Machine-learning estimates, not calculations

Task: estimate the ML-hybrid DFT (HSE06) result for a nearest-neighbor Vac_In–Fe_i pair in bixbyite diindium trioxide (remark: shallow levels aren't counted).
Answer: (2+/+) double donor level below the conduction band 1.88 eV

Task: estimate the ML-hybrid DFT (HSE06) result for a nearest-neighbor Be_Al–Sn_Al pair in wurtzite aluminium nitride (P6_3mc) (remark: shallow levels aren't counted).
Answer: donor ionization energy (+/0) 5.14 eV

Task: estimate the ML-estimated hybrid DFT (HSE06) result for a nearest-neighbor Cr_i–Cr_i pair in hexagonal boron nitride (remark: shallow levels aren't counted).
Answer: (3+/2+) triple donor level below the conduction band 4.92 eV

Task: estimate the ML-estimated hybrid DFT (HSE06) result for a nearest-neighbor O_Ga–Ti_Ga pair in monoclinic gallium sesquioxide (remark: shallow levels aren't counted).
Answer: (0/−) acceptor level below the conduction band 0.67 eV

Q: What does ML-estimated hybrid DFT (HSE06) give for a nearest-neighbor Sn_Al–Na_i pair in corundum (aluminum(III) oxide) (remark: shallow levels aren't counted)?
A: The (2+/0) transition level below the conduction band is 2.89 eV.